a-Si₀.₆₂La₀.₂₉Y₀.₀₉O₁.₈₁ by ML-DFT (r2SCAN) (remark: a learned potential made the glass) -> formation energy -3.25 eV/atom
a-Si₀.₄₇Al₀.₃₄Y₀.₁₉OxNy (N/(N+O) = 0.24) by ML-DFT (r2SCAN) (remark: a learned potential made the glass) -> formation energy -2.66 eV/atom
a-Al₀.₇₉Si₀.₂₁O₁.₆₀₅ by ML-DFT (r2SCAN) (remark: a learned potential made the glass) -> formation energy -3.07 eV/atom
a-Si₀.₄₁Al₀.₃₉Sc₀.₂O₁.₇₀₅ by ML-DFT (r2SCAN) (remark: a learned potential made the glass) -> formation energy -3.13 eV/atom
a-Ta₀.₄₄Ti₀.₃₆La₀.₂O₂.₁₂ by ML-DFT (r2SCAN) (remark: a learned potential made the glass) -> formation energy -3.00 eV/atom
amorphous Si75Al13Sc12 oxide by ML-DFT (r2SCAN) (remark: a learned potential made the glass) -> formation energy -3.01 eV/atom
a-Si₀.₇₂La₀.₂₃Sr₀.₀₅OxNy (N/(N+O) = 0.34) by ML-DFT (r2SCAN) (remark: a learned potential made the glass) -> formation energy -2.45 eV/atom
a-Si₀.₆₁Sr₀.₃₉O₁.₆₁ by ML-DFT (r2SCAN) (remark: a learned potential made the glass) -> formation energy -3.10 eV/atom
a-Ga₂₄Se₄₃Te₃₃ by ML-r2SCAN+D3 (remark: a learned potential made the glass) -> formation energy -0.27 eV/atom
a-Si₀.₄₈Sc₀.₃₅Ti₀.₁₇OxNy (N/(N+O) = 0.28) by ML-DFT (r2SCAN) (remark: a learned potential made the glass) -> formation energy -2.62 eV/atom
a-Si₀.₃₇Mg₀.₃₄Al₀.₁₉Ta₀.₁O₁.₆₁₅ by ML-DFT (r2SCAN) (remark: a learned potential made the glass) -> formation energy -2.97 eV/atom
a-Ge₀.₆₇Ti₀.₂₁Y₀.₁₂OxNy (N/(N+O) = 0.28) by ML-DFT (r2SCAN) (remark: a learned potential made the glass) -> formation energy -1.99 eV/atom
amorphous Ti56Si44 oxide by ML-DFT (r2SCAN) (remark: a learned potential made the glass) -> formation energy -2.94 eV/atom
a-As₇₇Ga₁₁Si₁₂ by ML-r2SCAN+D3 (remark: a learned potential made the glass) -> formation energy -0.20 eV/atom
amorphous Si25Sb8S52Se15 by ML-r2SCAN+D3 (remark: a learned potential made the glass) -> formation energy -0.48 eV/atom
a-Al₁₂Ge₁₃S₃₉Te₃₆ by ML-r2SCAN+D3 (remark: a learned potential made the glass) -> formation energy -0.30 eV/atom
amorphous Sb93Ti7 oxide by ML-DFT (r2SCAN) (remark: a learned potential made the glass) -> formation energy -1.83 eV/atom
a-Ta₀.₅₆Si₀.₄₄OxNy (N/(N+O) = 0.07) by ML-DFT (r2SCAN) (remark: a learned potential made the glass) -> formation energy -2.77 eV/atom
a-As₁₁Ge₃₃Se₅₆ by ML-r2SCAN+D3 (remark: a learned potential made the glass) -> formation energy -0.13 eV/atom
a-Si₀.₅₅Mg₀.₂₇Ti₀.₁Ta₀.₀₈O₁.₇₇ by ML-DFT (r2SCAN) (remark: a learned potential made the glass) -> formation energy -2.95 eV/atom
a-As₁₅S₆₀Si₁₁Te₁₄ by ML-r2SCAN+D3 (remark: a learned potential made the glass) -> formation energy -0.20 eV/atom
a-Ta₀.₆₆Ga₀.₃₄OxNy (N/(N+O) = 0.3) by ML-DFT (r2SCAN) (remark: a learned potential made the glass) -> formation energy -2.12 eV/atom
a-Ge₄₆Sb₁₂Se₂₉Si₁₃ by ML-r2SCAN+D3 (remark: a learned potential made the glass) -> formation energy -0.04 eV/atom
a-Al₀.₆₁Si₀.₂₁Y₀.₁₈O₁.₆₀₅ by ML-DFT (r2SCAN) (remark: a learned potential made the glass) -> formation energy -3.21 eV/atom